Crystal, Symmetry, Case, Method, Remark, Result
"Hg0.5625Cd0.4375Se/Hg0.125Mg0.875S0.25Se0.4375Te0.3125 heterojunction, pseudomorphic on InAs(110)", -, -, ML-HSE06 with spin–orbit coupling, this method failed a lab check, VBO (first layer − the second layer) 0.4 eV
LaReO4(SiO3), P2_1, (100) slab, ML-r²SCAN+rVV10, -, E_vac − E_VBM 8.5 eV
ThSi4O10, P2, -, ML-r2SCAN, -, optical dielectric constant 2.6
Ni3Cr on amorphous ZrO2, -, -, ML-r2SCAN, a learned potential made the glass, W_sep (unrelaxed) 2.2 J/m2